1. Pr2BeAl4O10 (praseodymium beryllium aluminum oxide) (space group P21/c, monoclinic), temperature: 300 K: ML-r²SCAN kL (no isotope scattering) 3.4 W/m·K